Machine-learning estimates, not calculations

{"formula": "Co(10-11) [P6_3/mmc] on top of ZnPtF6(01-12) [R-3]", "xc": "ML-r2SCAN+rVV10", "remark": "this method failed a lab check: work of separation", "separation work [J m-2]": 0.97}
{"formula": "Mg(10-10) [P6_3/mmc] on top of LaZn5(11-21) [P6/mmm]", "xc": "ML-r2SCAN+rVV10", "separation work [J m-2]": 1.83}
{"formula": "SrSn2As2(0001) [R-3m] on top of Al(110) [Fm-3m]", "xc": "ML-r2SCAN+rVV10", "separation work [J m-2]": 0.67}
{"formula": "Ni3Ge(100) [Pm-3m] on top of CaAgP(10-10) [P-62m]", "xc": "ML-r2SCAN+rVV10", "remark": "this method failed a lab check: work of separation", "separation work [J m-2]": 3.43}
{"formula": "Nb3Sn(110) [Pm-3n] on top of Zr2Se(100) [Pnnm]", "xc": "ML-r2SCAN+rVV10", "separation work [J m-2]": 2.64}
{"formula": "Sc(0001) on Ta2Si(101) (CuAl2 structure)", "xc": "ML-r2SCAN+rVV10", "remark": "this method has passed no lab check, and failed one on pairs that react", "ideal work of separation (W_sep) [J m-2]": 3.48}
{"formula": "Tb(0001) [P6_3/mmc] on top of Ta(111) [Im-3m]", "xc": "ML-r2SCAN+rVV10", "separation work [J m-2]": 3.56}
{"formula": "CuAl2(101) [I4/mcm] on top of MgI2(01-11) [P-3m1]", "xc": "ML-r2SCAN+rVV10", "remark": "this method failed a lab check: work of separation", "separation work [J m-2]": 0.35}
{"formula": "Fm-3m Co2MnAl(110) on Fm-3m TbTe(100)", "xc": "ML-r2SCAN+rVV10", "separation work [J m-2]": 1.82}
{"formula": "LiBr(110) [Fm-3m] on top of Dy2O3(110) [Ia-3]", "xc": "ML-r2SCAN+rVV10", "separation work [J m-2]": 0.98}
{"formula": "R-3 YI3(0001) on Pmn21 Cu2HgSiS4(010)", "xc": "ML-r2SCAN+rVV10", "separation work [J m-2]": 0.23}
{"formula": "Mg(10-11) [P6_3/mmc] on top of LaPb3(100) [Pm-3m]", "xc": "ML-r2SCAN+rVV10", "separation work [J m-2]": 1.23}
{"formula": "TiNiSn(110) [F-43m] on top of K3AuO(110) [Pm-3m]", "xc": "ML-r2SCAN+rVV10", "separation work [J m-2]": 1.48}
{"formula": "Fm-3m Na2S(110) on P42/mnm NiF2(110)", "xc": "ML-r2SCAN+rVV10", "separation work [J m-2]": 1.12}
{"formula": "NbIr(110) [P4/mmm] on top of NdTe(100) [Fm-3m]", "xc": "ML-r2SCAN+rVV10", "separation work [J m-2]": 2.39}
{"formula": "Fddd TiSi2(001) on Pmmn CuTe(001)", "xc": "ML-r2SCAN+rVV10", "separation work [J m-2]": 0.88}
{"formula": "Cd(10-10) [P6_3/mmc] on top of TaSi2(0001) [P6_422]", "xc": "ML-r2SCAN+rVV10", "separation work [J m-2]": 1.9}
{"formula": "ZnO(11−20) (wurtzite type) with a Re(0001) overlayer", "xc": "ML-r2SCAN+rVV10", "remark": "this method failed a lab check: a work of adhesion's change between two substrates", "ideal work of separation (W_sep) [J m-2]": 2}
{"formula": "CoSn2(110) [I4/mcm] on top of Pb(100) [Fm-3m]", "xc": "ML-r2SCAN+rVV10", "separation work [J m-2]": 1.24}
{"formula": "Pt2Si(112) [I4/mmm] on top of W5Si3(110) [I4/mcm]", "xc": "ML-r2SCAN+rVV10", "separation work [J m-2]": 3.67}
{"formula": "F-43m SiC(100) on I4/mmm Rb2CaH4(001)", "xc": "ML-r2SCAN+rVV10", "separation work [J m-2]": 2.2}
{"formula": "CoAl(110) [Pm-3m] on top of La2O2S(0001) [P-3m1]", "xc": "ML-r2SCAN+rVV10", "remark": "this method failed a lab check: work of separation", "separation work [J m-2]": 1.03}
{"formula": "TaN(100) [Fm-3m] on top of Y2C(10-14) [R-3m]", "xc": "ML-r2SCAN+rVV10", "separation work [J m-2]": 2.41}
{"formula": "BeSe(100) [F-43m] on top of CdCN2(01-12) [R-3m]", "xc": "ML-r2SCAN+rVV10", "separation work [J m-2]": 1.02}